Machine-learning estimates, not calculations

4H-SiC, complex of P substituting for C and Se in place of one Si atom | ML-estimated HSE06 | binding energy associated with P_C(+1) + Se_Si(+2) → P_C–Se_Si(+3) -1.05 eV
β-Ga2O3 (space group C2/m), complex of an iodine atom occupying an oxygen site and a gallium interstitial | ML-estimated HSE06 | complex binding energy with E_F at the conduction band's bottom -0.22 eV